# Estimates from a network trained on simulations for real and hypothetical materials

[ML-r2SCAN meta-GGA] MnNb3VIrW (Pnma, no. 62): resistivity–mean free path product along the worst axis = 21.2 ×10⁻¹⁶ Ω m²
[ML-r2SCAN+U] Li4LaCu3F12 (Im-3, no. 204): Fermi-level spin polarization = -100 %